Estimates from a network trained on simulations

With ML-r2SCAN+rVV10, we obtain for Y<sub>12</sub>ZnAs<sub>7</sub>C<sub>4</sub> (F-43m, No. 216) a ΔE<sub>f</sub> of -1.16 eV per atom. Calculations on LaYCr<sub>4</sub>B<sub>4</sub> (P4/mmm, No. 123) with ML-r2SCAN meta-GGA yield a B<sub>0</sub> of 113 GPa. With ML-r2SCAN+rVV10, we obtain for amorphous Si52B33H15 at 2.183 g/cm³ (remark: a learned potential made the glass) an E of 119 GPa. With ML-r2SCAN+rVV10, we obtain for a neutral missing Te atom (v<sub>Te</sub>) in Tb<sub>2</sub>Te<sub>3</sub> (R-3m, No. 166) (in the tellurium-rich limit) a formation enthalpy of 3.73 eV. Calculations on Ra<sub>2</sub>ZnO<sub>3</sub> (Immm, No. 71) with ML-r2SCAN meta-GGA yield a B<sub>0</sub> of 76 GPa. With ML-r2SCAN meta-GGA, we obtain for Ca8CuGa2 (C2/m) a G-modulus of 15.6 GPa. With ML-HSE06 hybrid DFT, we obtain for a neutral O vacancy in PrTa3O9 (P21/m) (O-rich) a formation enthalpy of 5.90 eV. Calculations on MgBe<sub>4</sub>O<sub>5</sub> (P-1, No. 2) with ML-r2SCAN, averaged at 300 K, over all directions yield an average effective mass of holes of 2.49 mₑ. With ML-r2SCAN with HSE06 band edges, we obtain for Mn on the Th site (Mn<sub>Th</sub>) in ZrThO<sub>4</sub> (P2/c, No. 13) (remark: further charges may be stable) an E(+/0) - E<sub>VBM</sub> of 1.13 eV. Calculations on the SiO<sub>2</sub>(100) (P4<sub>1</sub>2<sub>1</sub>2)/Sr<sub>3</sub>SiO<sub>5</sub>(101) heterojunction with ML-r2SCAN+rVV10 with HSE06 band edges yield a valence band offset (film relative to the substrate) of -2.38 eV. With ML-r2SCAN meta-GGA, we obtain for Ba<sub>2</sub>La<sub>12</sub>Nb<sub>5</sub>Sb<sub>3</sub>O<sub>40</sub> (C2/m, No. 12) a static relative permittivity of 33.3. Calculations on Cu<sub>5</sub>NiGe<sub>2</sub>Rh<sub>2</sub>S<sub>11</sub> (P1, No. 1) with ML-r2SCAN meta-GGA yield a bulk resistivity at room temperature of 117 μΩ cm. With ML-HSE06 hybrid DFT, we obtain for Sr<sub>3</sub>Y<sub>2</sub>Cu<sub>12</sub>Mo<sub>4</sub>O<sub>24</sub> (C2/c, No. 15) an electronic dielectric constant of 4.67. With ML-r2SCAN meta-GGA, we obtain for a neutral Rh vacancy in Ba8GaRh7F40 (P-1) (Rh-rich) a formation enthalpy of 2.68 eV. Calculations on the (01-12) surface of ScNi9In2 (R-3m) with ML-r2SCAN meta-GGA yield an E<sub>surf</sub> of 1.80 J/m^2. Calculations on C<sub>12</sub>H<sub>8</sub>Br<sub>2</sub>O<sub>4</sub>S<sub>2</sub> (C2/c, No. 15) with ML-r2SCAN+rVV10 yield a predicted bandgap of 2.52 eV.